Values estimated by a neural network for possibly hypothetical materials (not calculations)

We ran ML-r2SCAN and r2SCAN+rVV10 on Rb₂OsCl₆ in Fm-3m, #225 and found that its static permittivity is 5.51.

When ZrNiSn in F-43m is calculated with ML-r2SCAN+rVV10, the static permittivity is 24.1.

We ran ML-r2SCAN and r2SCAN+rVV10 on ScTeSeBrO₅ in P1, #1 and found that its static permittivity is 11.1.

When Mn₄ZnSnSe₆ in P4/m, #83 is calculated with ML-r2SCANh, the static permittivity is 18.6.

When monocalcium aluminate (CaAl₂O₄) in Fd-3m, #227 is calculated with ML-DFT (r2SCAN), the static permittivity is 10.7.

When Sc7MnGa4O16 in P-1 is calculated with ML-DFT (r2SCAN), the static permittivity is 15.9.

When NaGd(SO4)2 in P21/m is calculated with ML-DFT (r2SCAN), the static permittivity is 7.7.

We ran ML-DFT (r2SCAN) on BeAl₂SnN₄ in I-42m, #121 and found that its static permittivity is 9.5.

We ran ML-DFT (r2SCAN) on Li5Mg4ZnAs3P2 in R3m and found that its static permittivity is 16.0.

We ran ML-r2SCAN and r2SCAN+rVV10 on GeSnO3 in P1 and found that its static permittivity is 13.8.

We ran ML-r2SCAN and HSE06 on HgHf₂O₅ in C2/c, #15 and found that its static permittivity is 19.4.

We ran ML-DFT (r2SCAN) on Ca₂YBiO₆ in R3, #146 and found that its static permittivity is 13.9.

We ran ML-r2SCAN and HSE06 on Sr₃CaB₈O₁₆ in Pba2, #32 and found that its static permittivity is 6.7.

When Lu₂GeS₄ in Pnma, #62 is calculated with ML-DFT (r2SCAN), the static permittivity is 22.8.

We ran ML-r2SCAN+rVV10 and HSE06 on Mg₇Al₉Sb₇Te₇S₃ in P-1, #2 and found that its static permittivity is 9.4.

When Cs2Sr2TeSe10 in Cm is calculated with ML-r2SCAN and r2SCAN+rVV10, the static permittivity is 12.8.

When KSc₃Te₄Se₂ in P-1, #2 is calculated with ML-DFT (r2SCAN), the static permittivity is 19.1.

We ran ML-r2SCAN and r2SCAN+rVV10 on phosphorus pentoxide (P₂O₅) in C2/m, #12 and found that its static permittivity is 5.65.

When CuUVO6 in P21/c is calculated with ML-DFT (r2SCAN), the static permittivity is 12.8.

We ran ML-PBE0 on BaHfOS₂ in P4/mmm, #123 and found that its static permittivity is 44.4.

When CdGe₂S₃ in P2₁/m, #11 is calculated with ML-r2SCAN and r2SCAN+rVV10, the static permittivity is 22.5.

When Mg₂Si₂As₃P in C2, #5 is calculated with ML-r2SCANh, the static permittivity is 10.2.

We ran ML-DFT (r2SCAN) on K2PbO3 in Pnma and found that its static permittivity is 9.8.

When Rb₃Sr₃PuV₂O₁₁ in P-1, #2 is calculated with ML-r2SCAN+U and HSE06, the static permittivity is 11.1.

We ran ML-r2SCAN+rVV10 and HSE06 on Cs₂PuBr₆ in P-3m1, #164 and found that its static permittivity is 6.7.

When LiLuW2O8 in P-1 is calculated with ML-r2SCANh, the static permittivity is 13.8.

We ran ML-r2SCAN and r2SCAN+rVV10 on Ba2Ca2BiPO in I4mm and found that its static permittivity is 21.8.

When VRhGe in F-43m is calculated with ML-DFT (r2SCAN), the static permittivity is 41.4.

We ran ML-r2SCAN+U and HSE06 on TmCrO₄ in I4₁22, #98 and found that its static permittivity is 13.5.

When chromium dinitride (CrN₂) in P-6m2, #187 is calculated with ML-DFT (r2SCAN), the static permittivity is 20.6.

When HfSnO₄ in Cmmm, #65 is calculated with ML-hybrid DFT (HSE06), the static permittivity is 16.0.

When NaAl₇O₂N₆ in P2/m, #10 is calculated with ML-r2SCAN0, the static permittivity is 8.2.